Calculated results with some random noise added

formula, case, functional, depth of the -2/-3 level below the CBM [eV]
polar orthorhombic HfO2, Sr occupying one Hf site next to N occupying one O site, approximate HSE06, 3.01